A fitted model's guesses for possibly hypothetical materials

We ran ML-r2SCAN with HSE06's shift on Ta2O5-SiO2-Nb2O5 glass (46.2 mol% SiO2 and 4.6 mol% Nb2O5, balance Ta2O5) (remark: a learned potential made the glass; this method failed a lab check) and found that its predicted Tauc bandgap Eg is 4.75 eV.
When Te62Ge22Sb12As4 glass is calculated with ML-r2SCAN with HSE06's shift (remark: a learned potential made the glass; this method failed a lab check), the predicted Tauc bandgap Eg is 0.53 eV.